Properties predicted by machine learning for known or invented materials:

When the Ca-Rh-Y compound Ca₂RhY₆ (space group R3̄, No. 148) is calculated with ML-DFT-r2SCAN, the Poisson ratio is 0.283.